Surrogate-model predictions

Q: What does ML-predicted r2SCAN+rVV10 give for cubic NbN(100) on a cubic PtAl(100) substrate?
A: The work of separation is 1.8 J/m2.

Task: estimate the ML-predicted r2SCAN+rVV10 result for Fm-3m HoS(100) on P63/mmc CuS(0001).
Answer: work of separation 2 J/m2

Task: estimate the ML-predicted r2SCAN+rVV10 result for trigonal Ge$_2$Sb$_2$Te$_5$(0001) on a rhombohedral Bi$_2$Te$_3$(0001) substrate.
Answer: work of separation 0.3 J/m2

Q: What does ML-predicted r2SCAN+rVV10 give for orthorhombic PbBr$_2$(001) on a cubic CdTe(111)A substrate?
A: The work of separation is 0.3 J/m2.